Output of a DFT surrogate:

ML-r²SCAN run on Zr3Sc3Co2Pd2 [C2/m, monoclinic] finished: formation energy from the elements = -0.4 eV atom⁻¹
ML-r²SCAN run on KNb4O5Cl [P4/mmm, tetragonal] finished: formation energy from the elements = -2.3 eV atom⁻¹
ML-r²SCAN run on YCo13 [Fm-3c] finished: formation energy from the elements = 0.0 eV atom⁻¹
ML-r²SCAN run on TiMoSn2 [Pnma] finished: formation energy from the elements = -0.1 eV atom⁻¹
ML-r²SCAN run on YCa3C2O2 [R-3m, rhombohedral] finished: formation energy from the elements = -1.7 eV atom⁻¹
ML-r²SCAN run on VRuB [P-62m, hexagonal] finished: formation energy from the elements = -0.6 eV atom⁻¹
ML-r²SCAN+rVV10 run on C12H11NO6 [P-1, triclinic] finished: formation energy from the elements = -0.4 eV atom⁻¹
ML-r²SCAN+U run on MnPtO3 [P41, tetragonal] finished: formation energy from the elements = -1.3 eV atom⁻¹
ML-r²SCAN run on Mn8Si5B5Mo12 [Pmn21, orthorhombic] finished: formation energy from the elements = -0.4 eV atom⁻¹
ML-r²SCAN run on Hf4IrGa12 [Im-3m] finished: formation energy from the elements = -0.4 eV atom⁻¹
ML-r²SCAN+rVV10 run on CsAcS2 [I41/amd, tetragonal] finished: formation energy from the elements = -2.2 eV atom⁻¹
ML-r²SCAN run on MnNi6In [P4/mmm] finished: formation energy from the elements = -0.1 eV atom⁻¹
ML-r²SCAN run on ScCrSn [P-62m, hexagonal] finished: formation energy from the elements = -0.4 eV atom⁻¹
ML-r²SCAN run on Nb8FeSi3 [P422, tetragonal] finished: formation energy from the elements = -0.5 eV atom⁻¹
ML-r²SCAN run on LiMg14AlO16 [P4/mmm, tetragonal] finished: formation energy from the elements = -3.0 eV atom⁻¹
ML-r²SCAN run on GeMoAl14 [Amm2, orthorhombic] finished: formation energy from the elements = 0.0 eV atom⁻¹